compound, space group, case, functional, surface energy [J/m²]
Zr5SiSb3, P6_3/mcm, (0001)-oriented surface, ML-r2SCAN+rVV10, 1.64
Li3VSe4, P-43m, (100)-oriented surface, ML-r2SCAN+rVV10, 0.33
Mn4V3Zn2, P6_3/mcm, (0001)-oriented surface, ML-DFT (r2SCAN), 1.91
CrRhIr2, Ama2, (010)-oriented surface, ML-DFT (r2SCAN), 2.74
Ag4SrP2, R-3m, (0001) surface, ML-DFT (r2SCAN), 0.60
Fe2OsAl2, I4/mmm, (101)-oriented surface, ML-DFT (r2SCAN), 2.44
Er3Al7Ga4, C2/m, (201)-oriented surface, ML-DFT (r2SCAN), 1.02
NiRhCu4, P4/ncc, (102)-oriented surface, ML-DFT (r2SCAN), 1.86
Li2Cu2NpS4, C2/m, (11-2) surface, ML-DFT (r2SCAN), 0.43
Mn2InCr3Se8, R-3m, (10-11)-oriented surface, ML-r2SCAN+rVV10, 0.81
InTa2O6, P4_2/mnm, (101)-oriented surface, ML-DFT (r2SCAN), 0.57
ZnMo3N5, Pmmn, (011)-oriented surface, ML-r2SCAN+rVV10, 2.14